Approximate values from a learned model for known or invented materials.

Compound; Symmetry; Functional; Predicted band gap [eV]
Ga1 O3 Rh1; #194; ML-HSE06; 3.27